Machine-learning estimates for materials that may not exist

According to ML-r²SCAN, orthorhombic As1 Te2 Zr2 (space group Imm2, no. 44) has an estimated band gap of 0.00 eV.